{"formula": "tetragonal Ga2SiTe", "sg": "No. 122", "case": "(110) slab, from the bulk band edges", "xc": "ML-r2SCAN+rVV10", "ionization energy [eV]": 4.9}
{"formula": "monoclinic CuCaO2", "sg": "No. 12", "case": "(11-1) slab, from the bulk band edges", "xc": "ML-r2SCAN+U", "ionization energy [eV]": 4.1}